The numbers that follow are not calculations or measurements: all are machine-learned estimates of what the specified method would give. Some random noise has been added.

ML-DFT-HSE06 predicts the binding energy (positive if they attract) (between neutral defects) for the F$_\text{Ge}$-Nb$_\text{Ge}$ associate in α-germanium to be 2.4 eV.
Note that the ML-DFT-HSE06 binding energy (positive if they attract) (between neutral defects) for N on Ge's site next to interstitial vanadium in diamond-cubic Ge (Fd-3m) is 3.33 eV.
Our ML-DFT-HSE06 estimate of the binding energy E_b (neutral defects, isolated defects minus complex) for Cd on Si's site next to vanadium on Si's site in diamond cubic Si (Fd-3m) is 1.23 eV.
Evaluating the trap binding energy (last interstitial only, all species neutral, positive if trapped) for the Zr_i defect bound to the vacancy-centred Bi2V cluster in diamond-cubic germanium with ML-DFT-HSE06 gives about 2.2 eV.
Checked the ML-DFT-HSE06 incremental binding energy (separate cluster and interstitial minus the combined complex, all neutral) for an extra oxygen atom between lattice sites held at a single Bi4V defect in diamond cubic Si and got about 0.79 eV.
Within ML-DFT-HSE06, the interstitial-to-cluster binding energy for a vacancy whose nearest neighbours include four Ge in Si-I with an interstitial aluminum atom attached (remark: all defects neutral) comes to about 5.60 eV.
